Formula	Space group	Functional	G-modulus [GPa]
LiBeScTeO6	R3	ML-r²SCAN	84
BaPtAs2O8	P-3	ML-r²SCAN	35.9
BiH9Se3I9Br4Cl3	P-1	ML-r2SCAN+rVV10	4.75
Si3As4	C2/m	ML-r2SCAN+rVV10	30.9